Estimated by a model fitted to DFT

| Formula | Space group | System | Theory | Remark | Result |
|---|---|---|---|---|---|
| crystalline InGaZnO4, with Ga and Zn ordered in rows | - | Si on Zn's site next to a vacancy of Ga | estimated HSE06 | - | complex binding energy, Si_Zn(+2) + v_Ga(-3) → Si_Zn–v_Ga(-1) 2.28 eV |
| zinc-blende GaSb | - | +1 state of diffusing Hf interstitials | surrogate HSE06 | - | long-range migration barrier 1.65 eV |
| beta-Ga2O3 | C2/m | Nb on Ga's site next to Sr on Ga's site | estimated HSE06 | - | binding energy associated with Nb_Ga(+1) + Sr_Ga(-1) → Nb_Ga–Sr_Ga(0) 0.5 eV |
| 2H-MoS2 | - | Hf substituting for Mo and a single K interstitial on neighbouring sites | ML-estimated HSE06 | - | binding energy (positive if they attract) (Fermi level at the conduction band's bottom) 0.88 eV |
| rutile GeO2 | - | nearest-neighbour pair of interstitial H and an interstitial Co atom | surrogate HSE06 | - | fixed-charge binding energy (q = +3) -0.58 eV |
| HfZrO4 | Pc | O vacancy beside a Lu atom occupying a Zr site, an ordered alloy | estimated HSE06 | shallow levels aren't counted | transition level above valence band (0/-1) 4.31 eV |
| hafnon, HfSiO4 | - | nearest-neighbour pair of the Cl_O substitutional defect and Be substituting for Si | ML-HSE06 | shallow levels aren't counted | position of the +3/+2 level above the VBM 0.16 eV |
| wurtzite AlN | - | Ba occupying one Al site with Mg substituting for Al as its nearest neighbour | estimated HSE06 | - | binding energy with pair and constituents neutral 1.15 eV |
| monoclinic ZrO2 | - | complex of the Mn_i defect and substitutional Ta on the Zr site at nearest-neighbour separation | ML-HSE06 | shallow levels aren't counted | ε(+5/+4) − E_V 1.07 eV |
| monoclinic HfO2 | P21/c | 1NN complex of Te occupying one O site with N at a site normally held by O | ML-predicted HSE06 | - | binding energy (positive if they attract) (Fermi level at mid-gap) 0.28 eV |
| zinc-blende GaAs | - | Ga at a site normally held by As immediately neighbouring W substituting for Ga | estimated HSE06 | shallow levels aren't counted | transition level below conduction band (+1/0) 0.53 eV |
| BAs | F-43m | Hf substituting B and migrating via a B vacancy in the -1 charge state, zinc-blende | ML-estimated HSE06 | - | migration energy 3.85 eV |
| 3C-SiC | F-43m | nearest-neighbor pair of substitutional Sb on the C sublattice and K at a C site | ML-predicted HSE06 | - | association energy for K_C(+3) + Sb_C(+1) → K_C–Sb_C(+4) -0.52 eV |
| α-quartz SiO2 | P3221 | Ag on Si's site next to B on Si's site | ML-HSE06 | - | binding energy (positive if they attract) (Ag_Si(-3) + B_Si(-1) → Ag_Si–B_Si(-4)) -1.73 eV |
| ZnO | - | pair made of an interstitial vanadium atom and calcium on the zinc site | estimated HSE06 | shallow levels aren't counted | transition level above valence band (+2/+1) 1.93 eV |
| bulk 2H-WSe2 | - | nearest-neighbor pair of an extra, interstitial nitrogen atom and a Li_i interstitial | ML-HSE06 | - | binding energy for Li_i(+1) + N_i(-1) → Li_i–N_i(0) 0.98 eV |
| α-Al2O3 | - | -5 state of the K_Al-V_Al pair | ML-estimated r2SCAN | - | energy barrier for diffusion (excluding formation) 2.65 eV |
| bixbyite Y2O3 | - | carbon at an yttrium site next to a Cu_i interstitial | estimated HSE06 | - | binding energy of the pair in charge state +2 1.09 eV |
| CaF2 | Fm-3m | Ge_int in charge state -2, fluorite-type | estimated r2SCAN | - | migration barrier 1.06 eV |
| diamond cubic Si | Fd-3m | nearest-neighbor pair of a lithium atom at an interstitial site and an extra, interstitial copper atom | ML-HSE06 | shallow levels aren't counted | transition level for +2/+1 relative to the VBM 0.6 eV |
| rhombohedral LaAlO3 | - | Ca substituting for La next to a W atom occupying an Al site | ML-predicted HSE06 | - | neutral binding energy 4.5 eV |
| Ni | Fm-3m | Bi_Ni–V_Ni pair, fcc | surrogate r2SCAN | - | migration barrier 1.44 eV |
| YOF | R-3m | interstitial Fe diffusion, rhombohedral, charge +2 | surrogate r2SCAN | - | hopping barrier for long-range diffusion 2.27 eV |
| hexagonal La2O3 | - | Nb atom occupying a La site beside Al in place of one La atom | ML-predicted HSE06 | shallow levels aren't counted | -1/-2 thermodynamic level below the CBM 0.36 eV |